Rough figures, taken from calculations and perturbed at random

hexagonal La2O3, Al on La's site next to N on O's site by approximate HSE06 (remark: Al_La–N_O(+5) may not be converged; the host may rearrange around N_O(+5); N_O(+5) may not be converged) => association energy for Al_La(0) + N_O(+5) → Al_La–N_O(+5) 2.14 eV
monoclinic HfO2, 1NN complex of substitutional N on the O site with Sc substituting for Hf by approximate HSE06 => reaction energy gain for N_O(+2) + Sc_Hf(-1) → N_O–Sc_Hf(+1) 0.85 eV
diamond cubic Si, Te substituting for Si and substitutional Sn on the Si site side by side by approximate HSE06 => binding energy for E_F pinned at mid-gap 0.13 eV
ZB GaAs, Cu_Ga-N_As pair by approximate HSE06 => stabilization energy of the pair in Cu_Ga(-2) + N_As(0) → Cu_Ga–N_As(-2) -0.18 eV
wurtzite AlN [P63mc], single Ge atom replacing Al next to the Y_Al substitutional defect by approximate HSE06 (remark: the host may rearrange around Ge_Al–Y_Al(-2); some electrons of Ge_Al–Y_Al(-2) may be the host's own; a lower state of Ge_Al–Y_Al(-2) may be missing) => charge-conserving binding energy for Ge_Al(-1) + Y_Al(0) + e⁻ → Ge_Al–Y_Al(-2) 0.48 eV
wurtzite GaN [P63mc], P_N-Be_i complex by approximate HSE06 (remark: the host may rearrange around P_N–Be_i(0)) => binding energy with pair and constituents neutral -0.06 eV
wurtzite ZnO [P63mc], Ag substituting for Zn next to a S atom occupying an O site by approximate HSE06 => binding energy (positive if they attract) (between neutral defects) 0.96 eV
Cu2O [Pn-3m], 1NN complex of a single H interstitial with Zn occupying one Cu site by approximate HSE06 => binding energy (attraction positive) for Zn_Cu(+1) + H_i(+1) → Zn_Cu–H_i(+2) -0.57 eV
tungstenite (WS2) [P63/mmc], complex of chlorine in place of one sulfur atom and a V_S vacancy by approximate HSE06 => binding energy of the pair in charge state +1 0.3 eV
β-Si3N4, Al_Si-Ge_Si complex by approximate HSE06 => complex binding energy, Al_Si(-1) + Ge_Si(0) → Al_Si–Ge_Si(-1) -0.07 eV
4H-SiC, complex of gallium in place of one silicon atom and a vacant silicon site by approximate HSE06 (remark: Ga_Si–v_Si(-1) can rearrange into a lower defect; Ga_Si–v_Si can rearrange into a lower defect; v_Si can rearrange into a lower defect) => binding energy of the -1 complex 0.04 eV
alpha-quartz SiO2 [P3221], nearest-neighbour pair of one S atom in place of a host O atom and a single S atom replacing O by approximate HSE06 => binding energy (attraction positive) for S_O(+1) + S_O(+1) → S_O–S_O(+2) 0.93 eV
zinc-blende GaSb, vacancy on the Ga site paired with a vacancy on the Sb site by approximate HSE06 (remark: v_Sb can rearrange into a lower defect) => binding energy of the 0 complex 2.1 eV
monoclinic Ga2O3, Hf occupying one Ga site and one Zr atom in place of a host Ga atom on neighbouring sites by approximate HSE06 => binding energy with pair and constituents neutral -0.51 eV
quartz-type GeO2, P on Ge's site next to a vacancy of O by approximate HSE06 => association energy for P_Ge(+1) + v_O(0) → P_Ge–v_O(+1) -1.38 eV
sapphire (Al2O3), C_Al-Zn_Al pair by approximate HSE06 => binding energy of the +2 complex 1.13 eV
bulk 2H-MoS2, nearest-neighbour pair of the Ta_Mo substitutional defect and H at an interstitial site by approximate HSE06 => energy gain upon Ta_Mo(-1) + H_i(+1) → Ta_Mo–H_i(0) 0.07 eV
bixbyite In2O3, Sn on the In sublattice and a single F atom replacing O side by side by approximate HSE06 => neutral complex dissociation energy -0.87 eV
monoclinic ZrO2, nearest-neighbor pair of an Y_Zr substitution and a Ge_Zr substitution by approximate HSE06 => binding energy evaluated at the conduction band's bottom -0.43 eV
anatase (TiO2), nearest-neighbor pair of a vacant O site and an Y atom occupying a Ti site by approximate HSE06 => binding energy of the complex formed via Y_Ti(0) + v_O(+2) → Y_Ti–v_O(+2) 0.28 eV
zinc-blende SiGe, As_Si substitutional defect immediately neighbouring interstitial O, an ordered alloy by approximate HSE06 (remark: As_Si–O_i(+1) can rearrange into a lower defect) => binding energy with pair and constituents neutral 0.28 eV
α-Ge, Sn in place of one Ge atom beside S in place of one Ge atom by approximate HSE06 => equilibrium binding energy at the conduction band's bottom 0.57 eV
C [Fd-3m], 1NN complex of As substituting for C with Be substituting for C by approximate HSE06 => binding energy (positive if they attract) (As_C(+1) + Be_C(0) → As_C–Be_C(+1)) 2.82 eV
bulk hexagonal BN, first-neighbour pair formed by substitutional Si on the B site and a single O atom replacing N by approximate HSE06 (remark: O_N–Si_B(-2) may not be converged) => binding energy (positive if they attract) (Fermi level at the conduction band's bottom) 2.04 eV
wurtzite BeO [P63mc], fluorine atom occupying an oxygen site paired with a beryllium vacancy by approximate HSE06 => binding energy (positive if they attract) (F_O(+1) + v_Be(-2) → F_O–v_Be(-1)) 2.46 eV
bixbyite Y2O3, nearest-neighbour pair of one Si atom in place of a host Y atom and an extra H atom between lattice sites by approximate HSE06 => reaction energy gain for Si_Y(+1) + H_i(-1) → Si_Y–H_i(0) 0.25 eV
MgO [Fm-3m], complex of Li occupying one Mg site and one Li atom in place of a host Mg atom at nearest-neighbour separation by approximate HSE06 => pair binding energy at total charge 0 0.61 eV
hafnon, HfSiO4, N on O's site next to a vacancy of O by approximate HSE06 => binding energy (positive if they attract) (N_O(-1) + v_O(-2) → N_O–v_O(-3)) -0.29 eV
crystalline InGaZnO4, with Ga and Zn ordered in rows, Sn on Ga's site next to a vacancy of In by approximate HSE06 (remark: the host may rearrange around Sn_Ga–v_In(+1); Sn_Ga–v_In can rearrange into a lower defect; the host may rearrange around v_In(0)) => binding energy of the complex formed via Sn_Ga(+1) + v_In(0) → Sn_Ga–v_In(+1) 0.17 eV